Surrogate-model predictions

Calculations on the hexagonal TlInS<sub>2</sub> (0001)/orthorhombic TlF<sub>3</sub> (101) interface with surrogate r2SCAN+rVV10 yield an ideal work of separation (W<sub>sep</sub>) of 0.9 J/m^2.
Calculations on the trigonal Pd<sub>3</sub>P<sub>2</sub>S<sub>8</sub> (0001)/cubic BaTe (100) interface with surrogate r2SCAN+rVV10 yield an ideal work of separation (W<sub>sep</sub>) of 0.1 J/m^2.
Calculations on the hexagonal PtSn (10-10)/rhombohedral RbTmS<sub>2</sub> (0001) interface with surrogate r2SCAN+rVV10 (remark: this method failed a lab check: work of separation) yield an ideal work of separation (W<sub>sep</sub>) of 0.4 J/m^2.
Calculations on the cubic Rb<sub>2</sub>PbCl<sub>6</sub> (111)/InSe (0001) [P6<sub>3</sub>/mmc] interface with surrogate r2SCAN+rVV10 yield an ideal work of separation (W<sub>sep</sub>) of 0.2 J/m^2.
With surrogate r2SCAN+rVV10, we obtain for P-3m1 Ta2C(0001) on R3m MoS2(0001) (remark: this method failed a lab check: work of separation) an ideal work of separation (W<sub>sep</sub>) of 2.3 J/m^2.
With surrogate r2SCAN+rVV10, we obtain for P63/mmc Hf2S(10-12) on Cmcm V2B3(010) an ideal work of separation (W<sub>sep</sub>) of 3.9 J/m^2.
With surrogate r2SCAN+rVV10, we obtain for Im-3m Na(110) on P6/mmm YSi2(10-10) an ideal work of separation (W<sub>sep</sub>) of 1 J/m^2.
With surrogate r2SCAN+rVV10, we obtain for the cubic FeSi (110)/cubic RbCaF<sub>3</sub> (110) interface an ideal work of separation (W<sub>sep</sub>) of 0.9 J/m^2.
With surrogate r2SCAN+rVV10, we obtain for Fm-3m NdSe(100) on P-3m1 Ag2F(01-11) an ideal work of separation (W<sub>sep</sub>) of 1.9 J/m^2.
Calculations on Pm-3m HfIr3(110) on Fm-3m NiSi2(110) with surrogate r2SCAN+rVV10 yield an ideal work of separation (W<sub>sep</sub>) of 5 J/m^2.
Calculations on Pm-3m Fe4N(110) on Cmcm ScGe2(010) with surrogate r2SCAN+rVV10 yield an ideal work of separation (W<sub>sep</sub>) of 3.5 J/m^2.
Calculations on C2/c GdNbO4(110) on R-3m YOF(0001) with surrogate r2SCAN+rVV10 yield an ideal work of separation (W<sub>sep</sub>) of 0.8 J/m^2.
With surrogate r2SCAN+rVV10, we obtain for the cubic Pd<sub>3</sub>Sn (110)/cubic MgPd (110) interface an ideal work of separation (W<sub>sep</sub>) of 2.9 J/m^2.
Calculations on the face-centered cubic Ag (100)/orthorhombic BaPd (111) interface with surrogate r2SCAN+rVV10 yield an ideal work of separation (W<sub>sep</sub>) of 1.5 J/m^2.
With surrogate r2SCAN+rVV10, we obtain for P63/mmc Ti2AlN(0001) on Fm-3m Cu(100) an ideal work of separation (W<sub>sep</sub>) of 4.5 J/m^2.
With surrogate r2SCAN+rVV10, we obtain for the trigonal ZrS<sub>2</sub> (0001)/rhombohedral MoS<sub>2</sub> (0001) interface an ideal work of separation (W<sub>sep</sub>) of 0.3 J/m^2.
With surrogate r2SCAN+rVV10, we obtain for the cubic BN (100)/rhombohedral BaNiF<sub>6</sub> (10-10) interface an ideal work of separation (W<sub>sep</sub>) of 2.8 J/m^2.
Calculations on the cubic CaO (100)/orthorhombic BeSiN<sub>2</sub> (010) interface with surrogate r2SCAN+rVV10 yield an ideal work of separation (W<sub>sep</sub>) of 2.5 J/m^2.
Calculations on the orthorhombic Hf<sub>3</sub>AlN (001)/monoclinic HfTe<sub>3</sub> (001) interface with surrogate r2SCAN+rVV10 yield an ideal work of separation (W<sub>sep</sub>) of 2 J/m^2.
Calculations on R-3m AgInO2(01-12) on I41/a CaWO4(112) with surrogate r2SCAN+rVV10 yield an ideal work of separation (W<sub>sep</sub>) of 0.8 J/m^2.
Calculations on the cubic Nb<sub>3</sub>Pt (100)/rhombohedral InSe (0001) interface with surrogate r2SCAN+rVV10 (remark: this method failed a lab check: work of separation) yield an ideal work of separation (W<sub>sep</sub>) of 1.9 J/m^2.
With surrogate r2SCAN+rVV10, we obtain for the B<sub>27</sub>-TiB (210)/tetragonal GeO<sub>2</sub> (100) interface (remark: this method failed a lab check: work of separation) an ideal work of separation (W<sub>sep</sub>) of 2.7 J/m^2.
Calculations on the orthorhombic NiGe (101)/trigonal AgScSe<sub>2</sub> (10-10) interface with surrogate r2SCAN+rVV10 (remark: this method failed a lab check: work of separation) yield an ideal work of separation (W<sub>sep</sub>) of 1.5 J/m^2.
With surrogate r2SCAN+rVV10, we obtain for the AlB2-type YSi<sub>2</sub> (10-11)/rhombohedral Pt<sub>3</sub>Te<sub>4</sub> (0001) interface an ideal work of separation (W<sub>sep</sub>) of 0.7 J/m^2.